Values estimated by a neural network for materials that may not exist (not calculations).

cubic NaCl(100)/cubic LaAlO3(110) interface, coincidence cell 2 | ML-r2SCAN+rVV10 with HSE06 band edges | ΔEv (film relative to the substrate): -0.8 eV
Ga4Li4NdP3 [P-43m] | ML-DFT (r2SCAN) | shear modulus G: 41 GPa
C20H17N3 [P21] | ML-r2SCAN+rVV10 | K0: 11 GPa
film of hexagonal WN(10-10) on orthorhombic As2O5(110) | ML-r2SCAN+rVV10 with HSE06 band edges (remark: this method failed a lab check) | electron Schottky barrier: 0.4 eV
ScAs on Si(111), with segregated Ga | ML-DFT (r2SCAN) | interfacial energy γ: 0.8 J/m²
amorphous B–Y–O (29.6 at.% B, 10.4 at.% Y and 60 at.% O) | ML-DFT (r2SCAN) (remark: a learned potential made the glass) | dielectric constant κ (static): 8
Cd0.9375Zn0.0625Te/CdTe0.875S0.125 heterojunction, (001) orientation, at the in-plane lattice constant of CdTe | ML-HSE06 + spin-orbit coupling (remark: this method failed a lab check) | ΔEv (first layer relative to the second layer): 0.0 eV
Ti3Zr [P63/mmc] | ML-DFT (r2SCAN) | shear modulus G: 45 GPa
B2GdO9Y3 [P21] | ML-DFT-PBEsol (remark: without LO-TO splitting) | maximum zone-center phonon frequency (no LO-TO splitting): 1266 cm-1
double-layer V2AgS4 | ML-r2SCAN+rVV10 (remark: this method failed a lab check) | work of separation: 0.44 J/m²
NiAs2 contact to O-terminated diamond(110) | ML-r2SCAN with HSE06 band edges (remark: this method failed a lab check) | electron Schottky barrier: 3.6 eV
CaFe6Ga10Mg2Mn2Pd8 [R-3m] | ML-DFT (r2SCAN) | estimated VBM–CBM gap: 0.0 eV
HfNi2S6Zr [R3] | ML-r2SCAN+rVV10 | valence-band hole effective mass: 1.4 mₑ
Pm-3m PrMg(100) on P42/mcm AgTaF6(102) | ML-r2SCAN+rVV10 (remark: this method failed a lab check) | work of separation: 2.7 J/m²
Co16Ge8Ti7W [Fm-3m], (331) face | ML-DFT (r2SCAN) | γ_surf: 2.3 J/m²
LaPd2Zn [R-3m] | ML-DFT (r2SCAN) | ωp: 4.6 eV